Surrogate-model predictions

{"compound": "tetragonal Sr₄As₂O(001) covered by FeSi-type PdGa(111)", "method": "ML-estimated r²SCAN+rVV10", "remark": "this method failed a lab check: work of separation", "work of separation [J m-2]": 1.67}
{"compound": "trigonal CaMg₂As₂(10-11) covered by face-centered cubic Au(111)", "method": "ML-estimated r²SCAN+rVV10", "remark": "this method failed a lab check: work of separation", "work of separation [J m-2]": 1.22}
{"compound": "Pnma NiGe(001) on Pm-3m CoGa(110)", "method": "ML-estimated r²SCAN+rVV10", "work of separation [J m-2]": 2.46}
{"compound": "Immm Sr2PdO3(001) on R-3m TlBiTe2(10-14)", "method": "ML-estimated r²SCAN+rVV10", "work of separation [J m-2]": 0.51}
{"compound": "orthorhombic GeF₂(101) covered by orthorhombic BaCO₃(100)", "method": "ML-estimated r²SCAN+rVV10", "work of separation [J m-2]": 0.59}
{"compound": "cubic Nb₃Sn(111) covered by cubic FeRh(111)", "method": "ML-estimated r²SCAN+rVV10", "work of separation [J m-2]": 4.32}
{"compound": "cubic NaF(100) covered by hexagonal AuSn(10-10)", "method": "ML-estimated r²SCAN+rVV10", "remark": "this method failed a lab check: work of separation", "work of separation [J m-2]": 0.27}
{"compound": "rhombohedral PdCoO₂(01-12) covered by rhombohedral Ti₈C₅(01-15)", "method": "ML-estimated r²SCAN+rVV10", "work of separation [J m-2]": 3.17}